Ca2Al2O5(010)/NaHF2(11-20), coincidence cell 3 / ML-r2SCAN+rVV10 with HSE06 band edges / VBO (film relative to the substrate) 4.19 eV
ordered CuIn0.5Al0.5S2 (I-4) / ML-r²SCAN / ε(0) 9.3
Ta2Nb8Zn4Co3 (P4/mmm) / ML-r²SCAN / heat of formation -0.04 eV atom⁻¹
HgCl2 (P42/nmc) / ML-r2SCAN and r2SCAN+rVV10 / electronic dielectric constant 3.88
Ca4MgLi(101) (P4/mmm) / ML-r²SCAN / specific surface energy 0.56 J/m2
Y2Sc3Co25Si4Ir3 (I4/mmm) / ML-r²SCAN / G-modulus 73 GPa
HoH2BrO2 (P21/m) / ML-r2SCAN and r2SCAN+rVV10 / ε(0) 9.5
NbSBr3 (C2221) / ML-r2SCAN+rVV10 / incompressibility 15.1 GPa
LaAsTe3 (Pna21), tellurium-on-arsenic antisite defect, at the allowed chemical potentials that minimize its formation energy / ML-r2SCAN with HSE06 band edges (remark: further charges may be stable) / formation energy with the Fermi level at midgap 0.60 eV
Sc7Ge3S4 (I4/mmm) / ML-r²SCAN / heat of formation -1.63 eV atom⁻¹
BaSb2Br8 (C2/m) / ML-r2SCAN+rVV10 / conduction-band effective mass 0.76 m₀
film of largely disordered Sc3Ni on a-HfO2, interfacial oxygen 7 nm⁻² / ML-r²SCAN (remark: a learned potential made the glass) / unrelaxed W_sep 3.73 J/m2
ScPd4Sb (C2/c) / ML-r²SCAN / incompressibility 135 GPa
amorphous Sb69As5S26 / ML-r2SCAN+rVV10 (remark: a learned potential made the glass) / ΔE_f 0.00 eV atom⁻¹
monolayer antimonene on W(111) / ML-r2SCAN+rVV10 / unrelaxed work of adhesion 4.39 J/m2
LaZnIn3TeAs4 (P1), Te_Zn + Zn_Te antisite pair, charge: 0 / ML-r2SCAN+rVV10 / close anti-site pair energy 2.50 eV
Cr4OF11 (P2) / ML-r2SCAN+U and HSE06 / electronic dielectric constant 2.88
LuTaGe (P4/nmm), neutral tantalum vacancy defect, Ta-rich / ML-r²SCAN / formation energy E_f 2.36 eV
VN(100) on MgSiN2(100) / ML-r2SCAN+rVV10 (remark: this method failed a lab check) / work per unit area to separate the interface into two free surfaces 1.76 J/m2
Ba2Sn2Bi2As(11-2) (C2/m) / ML-r2SCAN+rVV10 / specific surface energy 0.47 J/m2
YTmH4 (I-42m) / ML-r²SCAN / room-temperature resistivity 22.5 uOhm cm
Na3USn2S6 (C2/m), Sn_U + U_Sn antisite pair, charge: 0 / ML-r²SCAN / close anti-site pair energy 0.85 eV
SnO2(10-1) (C2/m) / ML-r²SCAN / VBM depth below vacuum 7.58 eV
CoSi(100) on Bi2Te3(0001) / ML-r2SCAN+rVV10 (remark: this method failed a lab check) / work per unit area to separate the interface into two free surfaces 0.93 J/m2
Zr2HfN3 (Immm), neutral nitrogen vacancy defect, N-rich / ML-r²SCAN / formation energy E_f 3.47 eV
Fe5Ni7(100) (P4/mmm) / ML-r²SCAN / specific surface energy 2.57 J/m2
Ag3AlF6 (P21/c) / ML-r²SCAN / m_h* 14.3 m₀
fluorite-structured PbF2(111) with a Pt(001) overlayer / ML-r2SCAN+rVV10 (remark: this method failed a lab check) / reversible work per unit area to separate the interface into two free surfaces 0.84 J/m2
Lu2USe6 (Immm) / ML-r²SCAN / G-modulus 30.5 GPa
V3SbAs2N2O16 (Fmmm) / ML-r2SCAN+U / predicted band gap 1.41 eV
ScPo2 (P-3m1), (21-30) surface / ML-r²SCAN / DFT-r2SCAN NH3 adsorption energy -0.94 eV
SrV2Ni2N10 (P63/m) / ML-HSE / electronic dielectric constant 8.2